Please note that all values here are machine-learned estimates of the indicated method's results, not actual calculations or measurements. Some random noise has been added.

When an interstitial Li atom at the PdSi (MnP type)/Si(110) interface (remark: an idealized interface) is treated with ML-r2SCAN, the best-site segregation energy is -0.7 eV.
Entry for the Al(001)/Al2O3(0001) (corundum structure) stack with F at 0.17 monolayer coverage between the layers (remark: not checked against measurements): ML-r2SCAN film-substrate work of separation (including relaxation, with the impurity remaining on the surface where it is more stable) = about 0.87 J/m2.
Based on ML-HSE06, the cumulative binding energy for a vacancy with one Sb and one Al on neighbouring lattice sites in Ge (remark: all defects neutral) is estimated at about 3.0 eV.
Turning to substitutional Nb on the Cu site adjacent to a single S interstitial in cuprite Cu2O, the ML-HSE06 pair binding energy (neutral charge states, negative if unbound) amounts to 3.4 eV.
The ML-r2SCAN data give the interfacial segregation energy for the NiGe (MnP type)/SiGe(110) heterointerface hosting Al on the Si sublattice (remark: an idealized interface) as about -0.9 eV.
The value we adopt for the ML-r2SCAN+rVV10 relaxed adhesion energy (work per area to split the interface, minimized over which surface keeps the impurity) of La(111) on VB(101) (CrB structure) with 1.3e15 atoms/cm² of O where the two meet (remark: this method has passed no lab check, and failed one on pairs that react) is 1.2 J/m2.
Result for a complex of one Y atom in place of a host Ga atom and substitutional N on the O site at nearest-neighbour separation in InGaZnO4, ML-HSE06 level, pairing energy (isolated neutral defects minus neutral pair, positive if bound): about -0.1 eV.
For the binding energy (drop in energy from two distant neutral defects to one neutral pair) of the first-neighbour pair formed by Cr at an interstitial site and substitutional Cr on the Ge site in SiGe, ML-HSE06 yields 2.7 eV.
Q: What is the ML-HSE06 neutral-pair binding energy for the Na_i defect paired with the Cu_Al substitutional defect at nearest-neighbour distance in Al2O3 (R-3c)? A: 6.31 eV.
For a system consisting of the Al3Sc(111)/FeB-type TiSi(001) boundary decorated with an amount of O equivalent to 0.60 ML (remark: not checked against measurements), the ML-r2SCAN relaxed work of separation is 0.6 J/m2.
Checked the ML-r2SCAN relaxed work of adhesion for the Pt(111)/WO3(010) (monoclinic tungsten trioxide structure) boundary decorated with 5.4 atoms/nm² of Cl (remark: not checked against measurements) and got 0.3 J/m².
In ML-r2SCAN, the segregation energy per dopant atom associated with substitutional Zn at the amorphous Ga0.9Al0.1O1.5/Si(001) interface (remark: an idealized interface; a learned potential made the glass) is about 0.3 eV.
For a defect pair in SiGe with Nb at a site normally held by Ge next to a single vanadium interstitial, the neutral-pair binding energy expected from ML-HSE06 is about 1.8 eV.
Evaluating the neutral complex binding energy for Bi substituting for S and an interstitial Ni atom in adjacent positions in the bulk 2H-WS2 lattice with ML-HSE06 gives 0.9 eV.
The ML-r2SCAN data give the dopant segregation energy (positive if the dopant prefers the semiconductor interior to every interface site) for Al substituting for Ge at the Ge(001) face beneath a layer of C49-TiSi2 (remark: an idealized interface) as -0.7 eV.
